This document contains no calculations or measurements, only machine-learned estimates of what each named method would give. Some random noise has been added.

Question: For a defect pair in bulk 2H-WS2 with substitutional Y on the W site next to interstitial Nb, what is the binding energy (separated minus paired, all defects neutral) in ML-estimated HSE06? Answer: 2.0 eV.
In the case of the 1NN complex of substitutional Ga on the Si site with substitutional F on the C site in SiC (P63mc), the pair dissociation energy (energy needed to split the neutral pair into isolated neutral defects) from ML-estimated HSE06 is 4.2 eV.
Density functional theory with ML-estimated HSE06 puts the binding energy (drop in energy from two distant neutral defects to one neutral pair) for a complex of an added Ag atom on top of the layer and one S atom in place of a host Mo atom at nearest-neighbour separation in monolayer MoTe2 at 1.8 eV.
Note that the ML-estimated HSE06 pair stabilization energy (energy saved by combining two neutral defects into a neutral complex) for the nearest-neighbour pair of one B atom adsorbed on the sheet and an extra N atom on the monolayer in monolayer MoSe2 is 2.28 eV.
The ML-estimated HSE06 data give the pair binding energy for substitutional W on the Si site next to the Ru interstitial in hafnon, HfSiO4 (remark: all defects neutral) as about 5.0 eV.
In the ML-estimated HSE06 description of monolayer MoS2 with the Pd adatom sitting right next to substitutional Al on the Mo site, the binding energy (cost of moving the two defects far apart, all species neutral) is about 1.8 eV.
For a system consisting of ZrSiO4 with W on the Zr sublattice sitting right next to the La-on-Zr substitution, the ML-estimated HSE06 neutral-pair binding energy is 2.0 eV.
